Estimates for ideal, clean interfaces

compound, method, remark, work of separation [J/m²]
rutile IrO2 (110) on trigonal SrMg2As2 (0001), surrogate r2SCAN+rVV10, this method failed a lab check: work of separation, 2